Estimates, from a fitted model

# ML-estimated refractive index
Sr2.9Ba0.1GaSe4Cl (space group Pnma), 2.23
CaCuBaF6, 1.48
LiInMn4O8, 2.19
Rb2Mg2Cr3S12, 2.39
K4CaZnC2S8, 1.92
O4Rb2Te, 1.61
Na2NiH8Mo2O12, 1.71
Ag2Cd2S3O12, 1.70